{"formula": "La4Rh3", "sg": "I-43d", "xc": "ML-r²SCAN", "bulk modulus divided by modulus of rigidity": 3.8}
{"formula": "Rb5Ba4Cr2AuSe3S12", "sg": "P-1", "xc": "ML-r2SCAN+rVV10", "energy difference between the first and second conduction bands [eV]": 0.1}
{"formula": "CsScCl₂F₂", "sg": "P1̄", "xc": "ML-r2SCAN+rVV10 shifted to the HSE06 gap", "ideal solar cell efficiency for a 0.5 μm thick absorber with direct absorption only [%]": 0}
{"formula": "NbCo₆Si", "sg": "P4/mmm", "xc": "ML-r²SCAN", "400–700 nm absorption cross section per volume of a sphere in water in the small-particle limit [μm²/μm³]": 10}